ML-r2SCAN+rVV10 with HSE06 band edges predicts that Ge (111) (Fd-3m) deposited on Sm2O2S (0001) (P-3m1) (remark: 4f levels left out) has a valence offset (film less substrate) of 2.4 eV.
ML-r2SCAN+rVV10 with HSE06 band edges predicts that CsS (010) (Immm) deposited on GeO2 (10-10) (P3121) has a valence offset (film less substrate) of 3.9 eV.
ML-r2SCAN+rVV10 with HSE06 band edges predicts that KMgH3 (110) (Pm-3m) deposited on WSe2 (0001) (P63/mmc), fit 2 has a valence offset (film less substrate) of -1.0 eV.
ML-r2SCAN+rVV10 with HSE06 band edges predicts that Ar (111) (Fm-3m) deposited on Ag3PS4 (010) (Pmn21) has a valence offset (film less substrate) of -5.0 eV.
ML-r2SCAN+rVV10 with HSE06 band edges predicts that Bi2TeO5 (100) (Aem2) deposited on BaSnO3 (100) (Pm-3m) has a valence offset (film less substrate) of 0.8 eV.
ML-r2SCAN+rVV10 with HSE06 band edges gives Pm-3m SrZrO3(100) on 4H SiC(10-10), fit 2 a valence offset (film less substrate) of -1.8 eV.
ML-r2SCAN+rVV10 with HSE06 band edges gives BaSnO3 (100) (Pm-3m) deposited on Ge (111) (Fd-3m), fit 2 a valence offset (film less substrate) of -2.8 eV.
ML-r2SCAN+rVV10 with HSE06 band edges predicts that P63mc InN(0001)A on I41/a HfGeO4(001) has a valence offset (film less substrate) of 2.5 eV.